Machine-learning estimates, not calculations

{"compound": "Pm-3m ScPt(110) on P6/mmm MgB2(10-10)", "method": "surrogate r²SCAN+rVV10", "work of separation [J/m²]": 3.51}
{"compound": "tetragonal NbTe4(100) on cubic FeRh(100)", "method": "surrogate r²SCAN+rVV10", "work of separation [J/m²]": 2.21}
{"compound": "cubic NaCl(110) on tetragonal ZnGeP2(101)", "method": "surrogate r²SCAN+rVV10", "work of separation [J/m²]": 0.45}
{"compound": "C2/m Ni3Sn4(001) on P63/mmc Ti2AlC(0001)", "method": "surrogate r²SCAN+rVV10", "work of separation [J/m²]": 3.74}
{"compound": "Al(111) on top of Ta-ended 211 MAX-type Ta2AlC(0001)", "method": "surrogate r²SCAN+rVV10", "remark": "this method has passed no lab check, and failed one on pairs that react", "work of separation [J/m²]": 3.96}
{"compound": "Pbcn FeAl3Si2(110) on Fm-3m Ir(111)", "method": "surrogate r²SCAN+rVV10", "work of separation [J/m²]": 4.54}
{"compound": "Ce(111) on BaO(110) (rock salt structure)", "method": "surrogate r²SCAN+rVV10", "remark": "this method failed a lab check: a work of adhesion's change between two substrates", "work of separation [J/m²]": 1.67}
{"compound": "B2 TbMg(100) on Ruddlesden-Popper Ca3Ti2O7(100)", "method": "surrogate r²SCAN+rVV10", "remark": "this method failed a lab check: work of separation", "work of separation [J/m²]": 2.15}
{"compound": "P42/mnm MoO2(101) on Im-3m V(110)", "method": "surrogate r²SCAN+rVV10", "work of separation [J/m²]": 4.6}
{"compound": "Pm-3n V3Si(110) on I41/a BaAu2O4(112)", "method": "surrogate r²SCAN+rVV10", "remark": "this method failed a lab check: work of separation", "work of separation [J/m²]": 6.35}
{"compound": "tetragonal Ta2Ni(110) on cubic C(111)", "method": "surrogate r²SCAN+rVV10", "remark": "this method failed a lab check: work of separation", "work of separation [J/m²]": 6.97}
{"compound": "WC-type ZrTe(10-10) on tetragonal CuInS2(101)", "method": "surrogate r²SCAN+rVV10", "remark": "this method failed a lab check: work of separation", "work of separation [J/m²]": 0.32}
{"compound": "Ga(010) on top of ζ-Fe2N-type W2C(101)", "method": "surrogate r²SCAN+rVV10", "remark": "this method has passed no lab check, and failed one on pairs that react", "work of separation [J/m²]": 3.07}
{"compound": "CsCl-type NdCd(100) on cubic Ge(100)", "method": "surrogate r²SCAN+rVV10", "remark": "this method failed a lab check: work of separation", "work of separation [J/m²]": 3.24}
{"compound": "Nb(110) on top of tugarinovite-type MoO2(−101)", "method": "surrogate r²SCAN+rVV10", "remark": "this method has passed no lab check, and failed one on pairs that react", "work of separation [J/m²]": 3.35}
{"compound": "monoclinic Ni3Sn4(001) on orthorhombic Ca3GeO(121)", "method": "surrogate r²SCAN+rVV10", "remark": "this method failed a lab check: work of separation", "work of separation [J/m²]": 1.32}